{"formula": "trigonal BaSr₂S₃", "sg": "P3̄m1, #164", "xc": "ML-r2SCAN+rVV10", "electron effective mass mn* (density of states) [m_e]": 1.1}
{"formula": "Sc4Nb2Sn3C3", "sg": "C2/c", "xc": "ML-r2SCAN meta-GGA", "DOS at EF [per eV per atom]": 0.37}
{"formula": "rhombohedral Na₄ZnF₆", "sg": "R3̄c, #167", "xc": "ML-r2SCAN shifted to the HSE06 gap", "n(E ⊥ c) at 589 nm": 1.4}
{"formula": "tetragonal BaRuAl₄", "sg": "I4mm, #107", "xc": "ML-r2SCAN meta-GGA", "imaginary dielectric function ε2 (interband only) at 0.75 eV": 40}
{"formula": "tetragonal Sc₅RuPt₄", "sg": "P4/mmm, #123", "xc": "ML-r2SCAN meta-GGA", "characteristic Debye temperature Θ [K]": 284}
{"formula": "Ti3W2MoC6", "sg": "R-3m", "xc": "ML-r2SCAN meta-GGA", "net spin moment [Bohr magnetons per atom]": 0.00}
{"formula": "CaNiV2O7", "sg": "P21/c", "xc": "ML-r2SCAN+U", "Js [T]": 0.04}
{"formula": "rhombohedral Ti₄Co₇Sn₆", "sg": "R3̄m, #166", "xc": "ML-r2SCAN meta-GGA", "imaginary dielectric function ε2 (interband only) at 2 eV": 24}
{"formula": "Rh2Ni3Zn2", "sg": "C2/m", "xc": "ML-r2SCAN meta-GGA", "elastic stiffness C66 [GPa]": 107}
{"formula": "monoclinic KCu₃Te₂", "sg": "C2/m, #12", "case": "substitutional manganese on the copper site", "xc": "ML-r2SCAN with HSE06 band edges", "remark": "further charges may be stable", "trap depth Ec − Et (0/−) [eV]": 0.2}
{"formula": "orthorhombic RbNaCoMnS₃", "sg": "P2₁2₁2₁, #19", "xc": "ML-HSE06 hybrid DFT", "site magnetic moment (max.) [μB]": 4}
{"formula": "rhombohedral CaNiS₂", "sg": "R3̄m, #166", "xc": "ML-r2SCAN meta-GGA", "splitting of the top two valence bands [eV]": 0.03}
{"formula": "orthorhombic Rb₂RuTe₄", "sg": "Pnma, #62", "xc": "ML-r2SCAN meta-GGA", "Js [T]": 0.00}
{"formula": "hexagonal CaGa₂", "sg": "P6/mmm, #191", "xc": "ML-r2SCAN meta-GGA", "vibrational Helmholtz free energy at 200 K [meV atom⁻¹]": 0}
{"formula": "monoclinic Cu₂NiTiO₄", "sg": "P2/c, #13", "xc": "ML-r2SCAN+U", "energy of the lowest non-ferromagnetic order relative to the ferromagnetic state [meV per magnetic atom]": -5}
{"formula": "hexagonal Sc₂BiAs", "sg": "P6₃/mmc, #194", "xc": "ML-r2SCAN meta-GGA", "predicted band gap with SOC [eV]": 0.0}